compound; theory; remark; formation energy per atom [eV/atom]
non-crystalline Ga₀.₄₉Al₀.₃₂In₀.₁₉O₁.₅; ML-r2SCAN+rVV10; a learned potential made the glass; -2.34